Estimated by a model fitted to DFT

Within surrogate r²SCAN+rVV10, Ni3P(100)/SrS(100) (remark: this method failed a lab check: work of separation) is found to have a work of separation W_sep of 1.38 J m⁻². Within surrogate r²SCAN+rVV10, the wolframite-structured InTaO4(010)–Zr(0001) interface (remark: this method failed a lab check: a work of adhesion's change between two substrates) is found to have a work of separation W_sep of 3.21 J m⁻². VTc(111)/TiRu(100) was studied in surrogate r²SCAN+rVV10, where its work of separation W_sep equals 4.86 J m⁻². Within surrogate r²SCAN+rVV10, ZrRh3(110)/TiRu(110) is found to have a work of separation W_sep of 4.9 J m⁻². NbPd3(001)/TiIr3(110) was studied in surrogate r²SCAN+rVV10, where its work of separation W_sep equals 5.87 J m⁻². Within surrogate r²SCAN+rVV10, ThIr5(10-10)/Pd7Se4(110) is found to have a work of separation W_sep of 3.61 J m⁻². Within surrogate r²SCAN+rVV10, Ga(001)/TiC(100) is found to have a work of separation W_sep of 1.97 J m⁻². Zr2InN(0001)/CaSe(100) was studied in surrogate r²SCAN+rVV10 (remark: this method failed a lab check: work of separation), where its work of separation W_sep equals 1.14 J m⁻².